ML-r²SCAN+rVV10 gives La3AgSnSe7 (P6_3, No. 173) an average LTC at 300 K excluding isotope scattering, from r2SCAN Boltzmann transport calculations of 1.19 W/m-K.
ML-r²SCAN predicts that an YSn3/6H-SiC(000-1) Schottky contact has an interfacial energy of 1.26 J/m2.
ML-r²SCAN predicts that ordered CaHf0.125Ti1.875O5 (Cm, No. 8) has an estimated band-gap energy of 3.34 eV.
ML-r²SCAN predicts that HfRh2 (301) (I4/mmm, No. 139) has a WF of 4.41 eV.